Estimated by a model fitted to DFT

Q: What does ML-HSE06 give for Be on Si's site next to Ga on Si's site in diamond cubic Si (Fd-3m)?
A: The complex binding energy (> 0 is attractive) for Be$_{\mathrm{Si}}$′′ + Ga$_{\mathrm{Si}}$′ ⇌ (Be$_{\mathrm{Si}}$–Ga$_{\mathrm{Si}}$)′′′ is -1.13 eV.

Task: estimate the ML-HSE06 result for Nb on Zr's site next to Nb on Zr's site in monoclinic ZrO2 (P21/c).
Answer: complex binding energy (> 0 is attractive) for Nb$_{\mathrm{Zr}}^{×}$ + Nb$_{\mathrm{Zr}}^{•}$ ⇌ (Nb$_{\mathrm{Zr}}$–Nb$_{\mathrm{Zr}}$)$^{•}$ 0.11 eV

Q: What does surrogate HSE06 give for Re on Ga's site next to Y on Ga's site in zinc-blende GaAs (F-43m)?
A: The complex binding energy (> 0 is attractive) for Re$_{\mathrm{Ga}}^{•}$ + Y$_{\mathrm{Ga}}^{×}$ ⇌ (Re$_{\mathrm{Ga}}$–Y$_{\mathrm{Ga}}$)$^{•}$ is 0.14 eV.

Q: What does estimated HSE06 give for O on N's site next to W on Ga's site in wurtzite GaN (P63mc)?
A: The complex binding energy (> 0 is attractive) for E$_F$ at midgap is -0.75 eV.

Q: What does estimated HSE06 give for the N$_{\mathrm{O}}$–Co$_{\mathrm{i}}$ pair in beta-Ga$_2$O$_3$ (C2/m, No. 12)?
A: The complex binding energy (> 0 is attractive) for N$_{\mathrm{O}}^{••}$ + Co$_{\mathrm{i}}^{••}$ ⇌ (N$_{\mathrm{O}}$–Co$_{\mathrm{i}}$)$^{••••}$ is -1.16 eV.

Task: estimate the ML-predicted HSE06 result for the Be$_{\mathrm{i}}$–Li$_{\mathrm{i}}$ pair in monoclinic HfO$_2$ (P2$_1$/c, No. 14).
Answer: complex binding energy (> 0 is attractive) for Be$_{\mathrm{i}}^{••}$ + Li$_{\mathrm{i}}^{•}$ ⇌ (Be$_{\mathrm{i}}$–Li$_{\mathrm{i}}$)$^{•••}$ -0.27 eV

Q: What does ML-predicted HSE06 give for the Al$_{\mathrm{Si}}$–Li$_{\mathrm{i}}$ pair in α-quartz SiO$_2$ (P3$_2$21, No. 154)?
A: The complex binding energy (> 0 is attractive) for Al$_{\mathrm{Si}}$′ + Li$_{\mathrm{i}}$′ ⇌ (Al$_{\mathrm{Si}}$–Li$_{\mathrm{i}}$)′′ is -0.27 eV.

Task: estimate the surrogate HSE06 result for the V$_{\mathrm{Ge}}$–K$_{\mathrm{i}}$ pair in Ge.
Answer: complex binding energy (> 0 is attractive) for V$_{\mathrm{Ge}}$′ + K$_{\mathrm{i}}^{•}$ ⇌ (V$_{\mathrm{Ge}}$–K$_{\mathrm{i}}$)$^{×}$ 0.93 eV

Task: estimate the ML-HSE06 result for the Ti$_{\mathrm{Si}}$–Mn$_{\mathrm{i}}$ pair in β-Si$_3$N$_4$.
Answer: complex binding energy (> 0 is attractive) for Ti$_{\mathrm{Si}}^{×}$ + Mn$_{\mathrm{i}}^{••}$ ⇌ (Ti$_{\mathrm{Si}}$–Mn$_{\mathrm{i}}$)$^{••}$ 0.41 eV

Q: What does surrogate HSE06 give for the W$_{\mathrm{Ge}}$–V$_{\mathrm{Ge}}$ pair in rutile GeO$_2$ (P4$_2$/mnm, No. 136)?
A: The complex binding energy (> 0 is attractive) for W$_{\mathrm{Ge}}^{••}$ + V$_{\mathrm{Ge}}$′ ⇌ (W$_{\mathrm{Ge}}$–V$_{\mathrm{Ge}}$)$^{•}$ is 2.21 eV.

Q: What does ML-predicted HSE06 give for the Lu$_{\mathrm{Al}}$–Cl$_{\mathrm{i}}$ pair in α-Al$_2$O$_3$?
A: The complex binding energy (> 0 is attractive) for Lu$_{\mathrm{Al}}^{×}$ + Cl$_{\mathrm{i}}^{•}$ ⇌ (Lu$_{\mathrm{Al}}$–Cl$_{\mathrm{i}}$)$^{•}$ is 0.52 eV.

Q: What does surrogate HSE06 give for the B$_{\mathrm{Mg}}$–Y$_{\mathrm{Mg}}$ pair in MgO?
A: The complex binding energy (> 0 is attractive) for B$_{\mathrm{Mg}}$′ + Y$_{\mathrm{Mg}}^{×}$ ⇌ (B$_{\mathrm{Mg}}$–Y$_{\mathrm{Mg}}$)′ is 1.71 eV.

Q: What does ML-predicted HSE06 give for the In$_{\mathrm{W}}$–N$_{\mathrm{Se}}$ pair in 2H-WSe$_2$?
A: The complex binding energy (> 0 is attractive) for E$_F$ at the CBM is -0.67 eV.

Q: What does ML-predicted HSE06 give for N on Ge's site next to interstitial F in zinc-blende SiGe (F-43m) (an ordered alloy)?
A: The complex binding energy (> 0 is attractive) for N$_{\mathrm{Ge}}^{•}$ + F$_{\mathrm{i}}$′ ⇌ (N$_{\mathrm{Ge}}$–F$_{\mathrm{i}}$)$^{×}$ is 1.33 eV.

Q: What does ML-predicted HSE06 give for the Be$_{\mathrm{i}}$–Cu$_{\mathrm{i}}$ pair in ZnTe?
A: The complex binding energy (> 0 is attractive) for Be$_{\mathrm{i}}^{×}$ + Cu$_{\mathrm{i}}$′ ⇌ (Be$_{\mathrm{i}}$–Cu$_{\mathrm{i}}$)′ is 0.46 eV.

Task: estimate the estimated HSE06 result for the Mo$_{\mathrm{In}}$–Ni$_{\mathrm{i}}$ pair in bixbyite In$_2$O$_3$ (Ia$\bar{3}$, No. 206).
Answer: complex binding energy (> 0 is attractive) for Mo$_{\mathrm{In}}^{•}$ + Ni$_{\mathrm{i}}^{×}$ ⇌ (Mo$_{\mathrm{In}}$–Ni$_{\mathrm{i}}$)$^{•}$ 0.26 eV

Task: estimate the surrogate HSE06 result for a complex of a substitutional As impurity at the C site and a substitutional vanadium impurity at the Si site in 4H-SiC (P6$_3$mc, No. 186).
Answer: complex binding energy (> 0 is attractive) for neutral defects 2.37 eV

Task: estimate the ML-predicted HSE06 result for the C$_{\mathrm{Zr}}$–Co$_{\mathrm{i}}$ pair in monoclinic ordered Hf$_{0.5}$Zr$_{0.5}$O$_2$ (Pc, No. 7) (ordered alloy).
Answer: complex binding energy (> 0 is attractive) for C$_{\mathrm{Zr}}^{•}$ + Co$_{\mathrm{i}}^{•••}$ ⇌ (C$_{\mathrm{Zr}}$–Co$_{\mathrm{i}}$)$^{••••}$ 1.68 eV

Task: estimate the ML-HSE06 result for the Nb$_{\mathrm{In}}$–P$_{\mathrm{In}}$ pair in CuAu-I ordered In$_{0.5}$Ga$_{0.5}$As (ordered alloy).
Answer: complex binding energy (> 0 is attractive) for Nb$_{\mathrm{In}}^{×}$ + P$_{\mathrm{In}}^{••}$ ⇌ (Nb$_{\mathrm{In}}$–P$_{\mathrm{In}}$)$^{••}$ 0.17 eV

Task: estimate the estimated HSE06 result for the Be$_{\mathrm{B}}$–Zr$_{\mathrm{B}}$ pair in hexagonal BN.
Answer: complex binding energy (> 0 is attractive) for E$_F$ at the CBM -0.28 eV

Task: estimate the ML-HSE06 result for the Bi$_{\mathrm{C}}$–Te$_{\mathrm{C}}$ pair in cubic diamond (C).
Answer: complex binding energy (> 0 is attractive) for Bi$_{\mathrm{C}}^{•}$ + Te$_{\mathrm{C}}^{••}$ ⇌ (Bi$_{\mathrm{C}}$–Te$_{\mathrm{C}}$)$^{•••}$ -2.94 eV

Task: estimate the surrogate HSE06 result for the Lu$_{\mathrm{Al}}$–Sc$_{\mathrm{Al}}$ pair in AlN.
Answer: complex binding energy (> 0 is attractive) for Lu$_{\mathrm{Al}}^{•}$ + Sc$_{\mathrm{Al}}^{×}$ ⇌ (Lu$_{\mathrm{Al}}$–Sc$_{\mathrm{Al}}$)$^{•}$ 0.01 eV

Task: estimate the ML-predicted HSE06 result for the Ta$_{\mathrm{Zn}}$–V$_{\mathrm{Ga}}$ pair in monoclinic InGaZnO$_4$ (P2/m, No. 10) (ordered alloy).
Answer: complex binding energy (> 0 is attractive) for Ta$_{\mathrm{Zn}}^{•••}$ + V$_{\mathrm{Ga}}$′ ⇌ (Ta$_{\mathrm{Zn}}$–V$_{\mathrm{Ga}}$)$^{••}$ 1.92 eV

Task: estimate the ML-HSE06 result for Mn on Y's site next to P on O's site in bixbyite Y2O3.
Answer: complex binding energy (> 0 is attractive) for Mn$_{\mathrm{Y}}^{••}$ + P$_{\mathrm{O}}^{•••••}$ ⇌ (Mn$_{\mathrm{Y}}$–P$_{\mathrm{O}}$)$^{•••••••}$ 1.12 eV

Task: estimate the ML-estimated HSE06 result for the Al$_{\mathrm{Ce}}$–Mg$_{\mathrm{Ce}}$ pair in ceria (CeO$_2$) (Fm$\bar{3}$m, No. 225).
Answer: complex binding energy (> 0 is attractive) for Al$_{\mathrm{Ce}}$′ + Mg$_{\mathrm{Ce}}$′′ ⇌ (Al$_{\mathrm{Ce}}$–Mg$_{\mathrm{Ce}}$)′′′ 0.19 eV

Q: What does ML-estimated HSE06 give for the B$_{\mathrm{Be}}$–C$_{\mathrm{O}}$ pair in wurtzite BeO?
A: The complex binding energy (> 0 is attractive) for B$_{\mathrm{Be}}^{•}$ + C$_{\mathrm{O}}^{••••}$ ⇌ (B$_{\mathrm{Be}}$–C$_{\mathrm{O}}$)$^{•••••}$ is -1.31 eV.

Q: What does ML-estimated HSE06 give for the Re$_{\mathrm{Zn}}$–Li$_{\mathrm{i}}$ pair in ZnO?
A: The complex binding energy (> 0 is attractive) for Re$_{\mathrm{Zn}}^{•}$ + Li$_{\mathrm{i}}^{•}$ ⇌ (Re$_{\mathrm{Zn}}$–Li$_{\mathrm{i}}$)$^{••}$ is -0.51 eV.